Surrogate-model predictions

{"compound": "P63/mmc Ru(0001) on I4/mcm Ir3Si(110)", "method": "estimated r2SCAN+rVV10", "work per unit area to separate the interface into two free surfaces [J/m2]": 5.5}